Machine-learning estimates, not calculations

Calculations on the NbGa$_3$(001)/FeRh(100) interface with ML-r2SCAN+rVV10 yield a work of separation per unit area of 3.59 J/m².
With ML-r2SCAN+rVV10, we obtain for the HfGeTe$_4$(010)/ZrMo$_2$O$_8$(001) interface a work of separation per unit area of 0.26 J/m².